Estimated by a model fitted to DFT

compound & functional & remark & work of separation [J/m²] \\
\hline
Mg2Ge (110) with a TiRu (110) overlayer & ML-r²SCAN+rVV10 & this method failed a lab check: work of separation & 3.3 \\
Sc2C (0001) with a TiGe2 (111) overlayer & ML-r²SCAN+rVV10 & - & 2.88 \\
Zr3Al3C5 (0001) with an ErAs (100) overlayer & ML-r²SCAN+rVV10 & - & 1.72 \\
Ta2C (01-11) with a PdGe (011) overlayer & ML-r²SCAN+rVV10 & - & 2.57 \\
cubic GeTe (100) with a MgCu2 (111) overlayer & ML-r²SCAN+rVV10 & this method failed a lab check: work of separation & 1.66 \\
SnSe (010) [Cmcm] with a MgI2 (0001) overlayer & ML-r²SCAN+rVV10 & - & 0.22 \\
AgCu2PS4 (010) with a SrO (100) overlayer & ML-r²SCAN+rVV10 & - & 0.43 \\
ScNbO4 (110) with an InAs (110) overlayer & ML-r²SCAN+rVV10 & - & 0.47 \\
ZrGe2 (021) with a Pt (100) overlayer & ML-r²SCAN+rVV10 & - & 3.96 \\
cubic GaN (111)A with a Nd2O3 (0001) overlayer & ML-r²SCAN+rVV10 & - & 2.56 \\
CuPd(110) on HfO2(100) (polar orthorhombic hafnia structure) & ML-r²SCAN+rVV10 & this method failed a lab check: a work of adhesion's change between two substrates & 1.27 \\
ZnPdF6 (12-32) with a MoSi2 (001) overlayer & ML-r²SCAN+rVV10 & this method failed a lab check: work of separation & 4.4 \\